Properties predicted by machine learning for real and hypothetical materials (not calculations):

Formula; Symmetry; Theory; Highest longitudinal-optic (LO) polar mode frequency [cm^-1]
La3AgSiO7; P63; ML-DFT (r2SCAN); 938
CdHg2BiSe4I; Pc; ML-r2SCAN+rVV10 and r2SCAN; 217
AcOBr; P4/nmm; ML-r2SCAN+rVV10 and r2SCAN; 495
ordered Gd2Se1.5S1.5; Pmc21; ML-r2SCAN+rVV10 and r2SCAN; 309
NaBiP2Te6; P-1; ML-r2SCAN and r2SCAN+rVV10; 389
ZnCo2F6; P42/mnm; ML-r2SCAN+U and HSE06; 532
Li2NiO2; Immm; ML-r2SCAN+U; 746
Zn2As2S6; R-3; ML-r2SCAN and r2SCAN+rVV10; 425